# Approximate values from a learned model for materials that may not exist (not first-principles results)

[ML-r²SCAN+rVV10 with HSE06 band edges] Au2(SeO3)2(SeO4) in Cmc21, Cd on Au's site (remark: further charges may be stable): trap level Et − Ev (0/-1) = 1.27 eV
[ML-DFT-HSE06] orthorhombic Rb5CuO5C in Pmm2, no. 25, Rb self-interstitial (remark: further charges may be stable): trap level Et − Ev (0/-1) = 2.58 eV
[ML-DFT-HSE06] Ba2Cu2TcF14 in P21/c, F vacancy (remark: further charges may be stable): trap level Et − Ev (0/-1) = 2.99 eV
[ML-r²SCAN with HSE06 band edges] RbH2PO3 in P21/c, C on O's site (remark: further charges may be stable): trap level Et − Ev (0/-1) = 3.59 eV
[ML-r²SCAN with HSE06 band edges] RaAuOF in Cmme, Au vacancy (remark: further charges may be stable): trap level Et − Ev (0/-1) = 0.34 eV
[ML-r²SCAN+rVV10 with HSE06 band edges] orthorhombic GaNaSb4 in Pnma, no. 62, vacancy on the Sb sublattice (remark: further charges may be stable): trap level Et − Ev (0/-1) = 0.13 eV
[ML-DFT-HSE06] monoclinic MoWBiKO8 in C2, no. 5, Pb on the Bi site (remark: further charges may be stable): trap level Et − Ev (0/-1) = 1.15 eV
[ML-r²SCAN with HSE06 band edges] monoclinic Be2Ge2AsP3 in C2, no. 5, Nb on the Ge site (remark: further charges may be stable): trap level Et − Ev (0/-1) = 1.17 eV
[ML-r²SCAN+rVV10 with HSE06 band edges] cubic cadmium telluride in F-43m, no. 216, N on the Te site (remark: further charges may be stable): trap level Et − Ev (0/-1) = 0.06 eV
[ML-DFT-HSE06] chalcopyrite GaAlN2, Cr on the Ga site (remark: further charges may be stable): trap level Et − Ev (0/-1) = 3.47 eV
[ML-DFT-HSE06] orthorhombic cobaltic oxide in Cmc21, no. 36, vacancy on the O sublattice (remark: further charges may be stable): trap level Et − Ev (0/-1) = 2.10 eV
[ML-DFT-HSE06] ScOF in P4/nmm, N on O's site (remark: further charges may be stable): trap level Et − Ev (0/-1) = 2.07 eV
[ML-r²SCAN with HSE06 band edges] orthorhombic potassium metatitanate in Cmcm, no. 63, C on the O site (remark: further charges may be stable): trap level Et − Ev (0/-1) = 3.14 eV
[ML-r²SCAN with HSE06 band edges] tetragonal InBP2 in I-42d, no. 122, P-on-B antisite defect (remark: further charges may be stable): trap level Et − Ev (0/-1) = 1.71 eV
[ML-r²SCAN with HSE06 band edges] tetragonal ZnCdSiSe4 in I-4, no. 82, Si-on-Cd antisite defect (remark: further charges may be stable): trap level Et − Ev (0/-1) = 2.52 eV
[ML-DFT-HSE06] cubic HfZr2Sb4Pd3 in I-43d, no. 220, Ho on the Pd site (remark: further charges may be stable; 4f levels left out): trap level Et − Ev (0/-1) = 0.79 eV